Estimates for ideal, clean interfaces

## body-centered tetragonal In (110)/tetragonal SrNb₄O₆ (001)
surrogate r2SCAN+rVV10 results
W_sep: 0.9 J m⁻²

## Ce(111) on OsO2(101) (rutile structure)
surrogate r2SCAN+rVV10 results
remark: this method has passed no lab check, and failed one on pairs that react
W_sep: 4.9 J m⁻²

## P63/mmc Hf2S(10-12) on P63/mmc CuS(0001)
surrogate r2SCAN+rVV10 results
W_sep: 3.6 J m⁻²

## hexagonal TaSi₂ (0001)/rhombohedral RbHoSe₂ (0001)
surrogate r2SCAN+rVV10 results
remark: this method failed a lab check: work of separation
W_sep: 0.3 J m⁻²

## P63/m Nb3Se4(10-10) on I4/mmm TiH2(101)
surrogate r2SCAN+rVV10 results
W_sep: 1.3 J m⁻²

## R-3m Y2C(0001) on Im-3m Cr(111)
surrogate r2SCAN+rVV10 results
W_sep: 2.2 J m⁻²

## Pm-3m ThTe(110) on Fm-3m PbTe(100)
surrogate r2SCAN+rVV10 results
remark: this method failed a lab check: work of separation
W_sep: 1.1 J m⁻²

## rhombohedral RbHoO₂ (101̄4)/orthorhombic Ba₂ZnSb₂ (110)
surrogate r2SCAN+rVV10 results
W_sep: 0.6 J m⁻²

## MAX-phase Ti₂GaN (101̄0)/hexagonal Ru₂B₃ (101̄2)
surrogate r2SCAN+rVV10 results
W_sep: 3.6 J m⁻²

## I4/mmm La2BiO2(101) on Pm-3m TiIr3(100)
surrogate r2SCAN+rVV10 results
W_sep: 2.5 J m⁻²

## Ni(111) on TaC(001) (rock salt structure)
surrogate r2SCAN+rVV10 results
remark: this method has passed no lab check, and failed one on pairs that react
W_sep: 3.3 J m⁻²

## pyrite-type PdSb₂ (100)/orthorhombic Nb₂B₃ (010)
surrogate r2SCAN+rVV10 results
W_sep: 2.7 J m⁻²

## orthorhombic MgGeN₂ (100)/tetragonal AgAuF₄ (112)
surrogate r2SCAN+rVV10 results
W_sep: 1.6 J m⁻²

## tetragonal SrGa₄ (101)/rhombohedral CuInO₂ (112̄0)
surrogate r2SCAN+rVV10 results
remark: this method failed a lab check: work of separation
W_sep: 1.5 J m⁻²

## rhombohedral SrSn₂As₂ (0001)/fcc Co (111)
surrogate r2SCAN+rVV10 results
W_sep: 1.5 J m⁻²

## rock-salt TbAs (100)/cubic InAs (100)
surrogate r2SCAN+rVV10 results
remark: this method failed a lab check: work of separation
W_sep: 1.1 J m⁻²